Y6MgCo2 (Immm, #71); ML-r2SCAN; ρ_calc: 4.79 g/cm³
Cu2SeSi6 (P6/mmm, #191); ML-r2SCAN; ρ_calc: 3.73 g/cm³